Estimates, from a fitted model

Columns: ML-estimated compression modulus [GPa]; ML-estimated heat conductivity [W m⁻¹ K⁻¹]
Br2Hg3O2, 47.9 0.79
Ho2MnS4, 74 2.7
Al12Ti, 81 30
Ba0.92Ni4Sb7.6V4.4, 95 2.5
Rb2AgInF6, 47.0 1.3
GdLaO3, 135 2.1
In0.94Rh0.06Sb, 49.8 5.6
FeO6Si2Zn, 130 3.7